Read every value below as a machine-learned estimate of what the stated method would give, not as a calculation or measurement. Some random noise has been added.

Surrogate r2SCAN+rVV10 predicts the relaxed work of separation (cost per unit area of detaching the film, with the impurity on the more favourable face) for B-type pentoxide-type Nb2O5(111) covered first with 1.08 ML of O and then with Nb(110) (remark: this method failed a lab check: a work of adhesion's change between two substrates) to be 1.4 J/m².
The entry for the SV complex in α-Ge after capturing interstitial Ag records the surrogate HSE06 interstitial detachment energy (cost of moving the added interstitial far from the cluster, all species neutral) as about 3.38 eV.
We report the surrogate HSE06 association energy (neutral pair from neutral constituents, > 0 is attractive) for a ruthenium–aluminum defect pair (Ru_{Si}–Al_{i}) in zinc blende Si0.5Ge0.5 (ordered alloy) as about 2.4 eV.
As for a vacancy with two Be and two Ge on neighbouring lattice sites in silicon-I, the cluster binding energy (isolated neutral vacancy and dopants minus the neutral cluster) with surrogate HSE06 comes out at about 4.4 eV.
Method: surrogate HSE06; property: association energy for neutral pair from neutral constituents (positive if bound); structure: a Zr substitutional on Si complexed with a Mn substitutional on Si in zinc blende SiGe (atomically ordered alloy); value: about 0.5 eV.
What does surrogate HSE06 give for the complex binding energy (neutral pair from neutral constituents, energy released on pairing) of a magnesium-for-germanium substitution neighboring an interstitial vanadium atom in zinc-blende Si0.5Ge0.5 (F-43m, long-range-ordered alloy)? 2.20 eV.
With surrogate HSE06, the pair dissociation energy (energy needed to split the neutral pair into isolated neutral defects) for an added H atom on top of the layer with the Nb adatom as its nearest neighbour in 1L-MoSe2 is about 1.4 eV.
Note that the surrogate HSE06 binding energy (cost of moving the two defects far apart, all species neutral) for the nearest-neighbour configuration of one Pt atom adsorbed on the sheet and an extra Li atom on the monolayer in 1L-MoSe2 is about 1.4 eV.
In the case of the Pt3Sn(111)-on-fluorite-type CaF2(111) interface carrying a sheet density of 4.5e14 Zr atoms per cm² (remark: this method failed a lab check: a work of adhesion's change between two substrates), the relaxed film-substrate work of separation from surrogate r2SCAN+rVV10 is 1.2 J/m².
Note on an interstitial W atom at the junction of ZrGe2 and Ge(001) (remark: an idealized interface): interface segregation energy with surrogate r²SCAN is -3.9 eV.
If surrogate HSE06 is used for a silicon atom occupying a zirconium lattice site adjacent to a cobalt atom occupying a zirconium lattice site in ordered Hf0.5Zr0.5O2 (Pc, ordered alloy phase), the resulting association energy (neutral defects, positive if bound) is 0.7 eV.
With the surrogate HSE06 functional, the binding energy (positive if they attract) (between neutral defects) for B on C's site next to Hf on C's site in C (Fd-3m) works out to 1.8 eV.
[surrogate HSE06] The neutral-pair binding energy for the nearest-neighbour pair of N at a site normally held by S and one Li atom adsorbed on the sheet in 1L-WS2 is about 2.7 eV.
